At the ML-r2SCAN level, Pd7AsP2 (I4/mmm) shows a Drude plasma energy ħΩ_p of 4.3 eV.
According to ML-r2SCAN, ZrTi5C6 (C2/m) has a Drude plasma energy ħΩ_p of 3.7 eV.
According to ML-r2SCAN, YMn3Nb6Al2Pd12 (P4/m) has a Drude plasma energy ħΩ_p of 2.9 eV.
According to ML-r2SCAN, Heusler ScCu2Al has a Drude plasma energy ħΩ_p of 5.2 eV.
At the ML-r2SCAN level, Sc2Ti2Ge2Se (I4/mmm) shows a Drude plasma energy ħΩ_p of 2.4 eV.
At the ML-r2SCAN level, AlGa2Fe11Ni2 (I4/mmm) shows a Drude plasma energy ħΩ_p of 4.8 eV.
At the ML-r2SCAN level, Y5Sr4Au (P4/mmm) shows a Drude plasma energy ħΩ_p of 2.0 eV.
At the ML-r2SCAN level, Nb5Cu4Ge4 (I4/m) shows a Drude plasma energy ħΩ_p of 2.5 eV.
At the ML-r2SCAN level, Mg3Cd5SbRh2N3 (P-4) shows a Drude plasma energy ħΩ_p of 3.5 eV.
At the ML-r2SCAN level, V2CoNi (P4/mmm) shows a Drude plasma energy ħΩ_p of 5.4 eV.
At the ML-r2SCAN level, Zr4Sc4AlCrGe3 (P2221) shows a Drude plasma energy ħΩ_p of 1.7 eV.
According to ML-r2SCAN, YMn2La4 (I4/mmm) has a Drude plasma energy ħΩ_p of 2.3 eV.
According to ML-r2SCAN, YMnZr2N4 (R3m) has a Drude plasma energy ħΩ_p of 2.7 eV.
According to ML-r2SCAN, SeBaSi2 (Amm2) has a Drude plasma energy ħΩ_p of 3.4 eV.
At the ML-r2SCAN level, La2Ag4Al5 (Fmmm) shows a Drude plasma energy ħΩ_p of 3.3 eV.
At the ML-r2SCAN level, Ba4PdIn3 (Pmm2) shows a Drude plasma energy ħΩ_p of 2.3 eV.